Q: What does ML-DFT (r2SCAN) give for ScHf2Bi in Cmcm?
A: The ρ(300 K) is 82 uOhm cm.

Q: What does ML-r²SCAN+rVV10 with HSE06 band edges give for an AgCl(110) (Fm-3m)/CdZnTe2(100) (P-4m2) [zincblende (110)] junction?
A: The valence band offset ΔEv (positive if lower in CdZnTe2) is -1.16 eV.